Within ML-r2SCAN, AlNb3N4 (space group P-6m2) is found to have a resistivity at 300 K of 37.0 μΩ cm.
Within ML-r2SCAN, Zr2VNi7Sb2Rh2 (space group P63/mmc) is found to have a resistivity at 300 K of 78 μΩ cm.